Calculated results with some random noise added

We ran approximate DFT-HSE06 on La on Zr's site next to La on Zr's site in HfZrO4 [Pc] (an ordered alloy) and found that its E<sub>b</sub> (Fermi level at the conduction band minimum, > 0 is attractive) is -0.15 eV. We ran approximate DFT-HSE06 on S on O's site next to interstitial H in α-quartz SiO2 [P3221] and found that its E<sub>b</sub> (S<sub>O</sub><sup>0</sup> + H<sub>i</sub><sup>-</sup> ⇌ (S<sub>O</sub>-H<sub>i</sub>)<sup>-</sup>, > 0 is attractive) is 0.3 eV. We ran approximate DFT-HSE06 on magnesium on the zirconium site paired with niobium on the zirconium site in monoclinic ZrO<sub>2</sub> [No. 14] and found that its E<sub>b</sub> (neutral pair from neutral constituents, > 0 is attractive) is 2.53 eV. We ran approximate DFT-HSE06 on tin on a lattice site paired with an interstitial chlorine atom in Si and found that its E<sub>b</sub> (neutral pair from neutral constituents, > 0 is attractive) is -0.06 eV. When Si on Hf's site next to W on Hf's site in monoclinic HfO2 [P21/c] is calculated with approximate DFT-HSE06, the E<sub>b</sub> (Si<sub>Hf</sub><sup>+</sup> + W<sub>Hf</sub><sup>2+</sup> ⇌ (Si<sub>Hf</sub>-W<sub>Hf</sub>)<sup>3+</sup>, > 0 is attractive) is 0.96 eV. When lanthanum on the aluminum site paired with titanium on the aluminum site in α-Al<sub>2</sub>O<sub>3</sub> [No. 167] is calculated with approximate DFT-HSE06, the E<sub>b</sub> (La<sub>Al</sub><sup>0</sup> + Ti<sub>Al</sub><sup>+</sup> ⇌ (La<sub>Al</sub>-Ti<sub>Al</sub>)<sup>+</sup>, > 0 is attractive) is 0.2 eV. When a copper divacancy in Cu<sub>2</sub>O [No. 224] is calculated with approximate DFT-HSE06, the E<sub>b</sub> (Vac<sub>Cu</sub><sup>-</sup> + Vac<sub>Cu</sub><sup>-</sup> ⇌ (Vac<sub>Cu</sub>-Vac<sub>Cu</sub>)<sup>2-</sup>, > 0 is attractive) is -0.48 eV. We ran approximate DFT-HSE06 on Si on Ga's site next to interstitial H in zinc-blende GaAs [F-43m] and found that its E<sub>b</sub> (Si<sub>Ga</sub><sup>+</sup> + H<sub>i</sub><sup>-</sup> ⇌ (Si<sub>Ga</sub>-H<sub>i</sub>)<sup>0</sup>, > 0 is attractive) is 1.1 eV.